# A fitted model's guesses

Y2Pd9Ga (space group P4/mmm); ML-DFT-r2SCAN; ρλ figure of merit along the worst transport axis: 24.0 ×10⁻¹⁶ Ω m²
CoFeBaSi2 (space group I-4m2); ML-DFT-r2SCAN; ρλ figure of merit along the worst transport axis: 42.2 ×10⁻¹⁶ Ω m²
Au14ScSi (space group Amm2); ML-DFT-r2SCAN; ρλ figure of merit along the worst transport axis: 19.9 ×10⁻¹⁶ Ω m²
Ag13Mg3 (space group Amm2); ML-DFT-r2SCAN; ρλ figure of merit along the worst transport axis: 11.8 ×10⁻¹⁶ Ω m²